All results below come from a machine-learned surrogate that estimates what the named method would give; none is a calculation or measurement. Some random noise has been added.

Entry for a film of Bi(0001) on B-ended CuAl2-type W2B(001) with 1 ML of H at the interface (remark: this method has passed no lab check, and failed one on pairs that react): estimated r2SCAN+rVV10 work of separation (relaxed separated slabs minus the joined interface, per unit area, with the impurity on its preferred side) = 0.77 J/m2.
Estimated relaxed work of adhesion for the interface between Ca(111) and N-ended Ta2N(11-21) (ε-Fe2N structure) containing a sheet density of 2.0e14 B atoms per cm² (remark: this method has passed no lab check, and failed one on pairs that react) (estimated r2SCAN+rVV10): about 2.5 J/m2.
When an overlayer of NiAl(110) on Ta2C(01-11) (anti-CdI2 structure) with 13.6 atoms/nm² of F at the buried interface (remark: not checked against measurements) is treated with estimated r2SCAN, the interfacial work of separation (both surfaces relaxed, impurity retained by the one that binds it more strongly) is 0.58 J/m2.
Estimated r2SCAN | the amorphous Al0.5Ca0.5O0.91N0.23/Si3Ge(001) interface with an extra Sc atom between lattice sites (remark: an idealized interface; a learned potential made the glass) | segregation energy (dopant energy at the best interface site minus that inside the semiconductor) | about -2.1 eV
Estimated interstitial binding energy (relative to the existing neutral cluster and a distant neutral interstitial, positive if bound) for Si containing the Pt_i defect attached to a vacant site bordered by two In in substitutional positions (estimated HSE06): about 3.09 eV.
For a system consisting of a single Li interstitial directly beside a single Mn interstitial in zinc-blende GaSb, the estimated HSE06 neutral-pair binding energy is about 1.0 eV.
As for the Zr_i defect paired with one Pt atom in place of a host Ge atom at nearest-neighbour distance in SiGe, ordered as zinc blende (the real alloy is random), the pair binding energy (energy of the isolated neutral defects minus that of the neutral pair) with estimated HSE06 comes out at 1.7 eV.
As for the Al3Sc(111)/IrO2(110) (rutile structure) interface with 10.0 Cl atoms per square nanometre (remark: this method has passed no lab check, and failed one on pairs that react), the relaxed work of separation with estimated r2SCAN+rVV10 comes out at about 2.8 J/m2.
In estimated r2SCAN, the best-site segregation energy (interface minus semiconductor interior) associated with C on a host lattice site in the interfacial region of PtIn2 (relaxed from COD 9009697)/Si(001) (remark: an idealized interface) is -0.71 eV.
In estimated r2SCAN, the relaxed separation work (lower of the values for leaving the impurity on the film or on the substrate) associated with an interface holding an amount of B equivalent to 0.60 ML between Ni(001) and MgGa2O4(001) (spinel structure) (remark: not checked against measurements) is 1.4 J/m².
[estimated HSE06] The binding energy (separated minus paired, all defects neutral) for a defect pair in β-Ga2O3 with one N atom in an interstitial position next to an interstitial Hf atom is 4.20 eV.
Modelling Ni(111) on N-ended ε-Fe2N-type Ta2N(11-21) with 1.3e15 atoms/cm² of H between them (remark: this method has passed no lab check, and failed one on pairs that react) with estimated r2SCAN+rVV10, one finds that the relaxed film-substrate work of separation is about 1.91 J/m2.
The estimated r2SCAN prediction for the work of separation (relaxed separated slabs minus the joined interface, per unit area, with the impurity on its preferred side) of the Pt(001)/rutile-type RuO2(100) interface with O at a dose of 9.6e14 cm^-2 (remark: not checked against measurements) is 1.4 J/m².
As for substitutional Te on the As site and a single Zn interstitial side by side in GaAs, the pair binding energy (neutral charge states, negative if unbound) with estimated HSE06 comes out at 0.3 eV.
